Estimates, from a fitted model

Columns: ML-estimated band gap [eV]; ML-estimated bulk modulus K [gigapascals]
SrMg₂Pb₂CN₆, 1.84 77
Ba₅SiBr₆O₄, 5.11 36.5
MgBe1.9Hg0.1As2, 1.21 69
In₀.₀₂Al₀.₉₈H₃ [R3̄c, No. 167], 4.00 39.3
AlCN, 4.45 139
RbSmBeTe₃, 1.88 22.8
EuAl₁.₉Sc₀.₁Se₄, 2.60 36.7
La4Si3S6O6, 4.22 75